# Values estimated by a neural network for real and hypothetical materials (not first-principles results)

ML-HSE06 predicts that CoGeO3 [Pnma] has an estimated energy gap including spin-orbit interaction of 3.5 eV. ML-r2SCAN predicts that C11H13BrN2O2 [P2_1, monoclinic] has an IR intensity summed over all modes of 7055 km/mol. ML-r2SCAN+rVV10 predicts that YTeCl [P2_1/c, monoclinic] has a ΔE to next CB of 0.0 eV. ML-HSE06 predicts that C8H12MnK2N12 [R-3, rhombohedral] has an optical reflectivity at photon energies below Eg of 0.048. ML-r2SCAN shifted to the HSE06 gap predicts that Ba2GaNbO6 [Pmma] has a lowest photon energy with direct absorption coefficient α_dir ≥ 1 μm⁻¹ of 4.7 eV. ML-r2SCAN shifted to the HSE06 gap gives K4RbF5 [I4/m, tetragonal] an Abbe number Vd of 96. ML-r2SCAN predicts that Y3Sn2Al3 [Cmcm, orthorhombic] has a ratio of absorption cross-section to particle volume for a small sphere suspended in water at wavelengths of 700 to 1350 nm of 5.6 μm²/μm³. ML-r2SCAN+rVV10 gives InO3 [C2/m, monoclinic] a largest phonon band gap of 778 cm⁻¹.